Predictions of a model fitted to DFT for known or invented materials

1. R3̄m B₁₃C₂(0001) on Fm3̄m Cs₂PbCl₆(111): ML-r2SCAN+rVV10 with HSE06 band edges (remark: this method failed a lab check) electron Schottky barrier -0.19 eV
2. MgGa₈Sn₁₂H₈O₂₂ in #15: ML-r2SCAN+rVV10 electron effective mass 0.97 m_0
3. HfCo₂Au(102) surface in #123: ML-r2SCAN surface energy per unit area 2.09 J/m^2
4. SrF₂ (strontium difluoride) in #225, point defect V_Sr: ML-r2SCAN with HSE06 band edges (remark: further charges may be stable) (0/-) thermodynamic transition level above the valence band edge 1.97 eV
5. amorphous 27.5Y₂O₃-23.3La₂O₃-33.3HfO₂-15.8Al₂O₃ (mol%): ML-r2SCAN with HSE06's shift (remark: a learned potential made the glass; this method failed a lab check) estimated optical band gap E_g from the Tauc plot 5.50 eV
6. Dy6WO12 in R-3, O migration by the vacancy mechanism, charge: -2, path: the easiest: ML-r2SCAN on a learned potential's paths migration energy 1.05 eV
7. amorphous Si₁₉Ge₅Te₇₆: ML-r2SCAN+D3 (remark: a learned potential made the glass) ΔE_form 0.05 eV per atom
8. a-Al₂O₃ with a Zr₃Mg metal gate: ML-r2SCAN (remark: a learned potential made the glass; this method failed a lab check) EWF 3.49 eV